Estimates, from a fitted model

For each compound: ML-estimated bandgap [eV]; ML-estimated mean atomic volume [Å³]
Li4.09In0.91TeO6 = 4.3, 9.84
NaH6C5N9 = 4.3, 10.48
CaZrO0.2Se2.8 = 1.5, 23.8
SrNb2P2O11 = 3.5, 13.42
NaAsPdS4 = 1.7, 23.1
As0.3P0.7 = 0.18, 20.3
tetragonal YSIO3 (#129) = 4.1, 20.3
Mg2ZnS3 = 4.3, 21.4